Approximate values from a learned model for known or invented materials:

Calculations on YFe₂Ge₂ [I4/mmm, no. 139] with ML-GGA-PBEsol yield a phonon-limited resistivity at 300 K of 23.1 μΩ cm.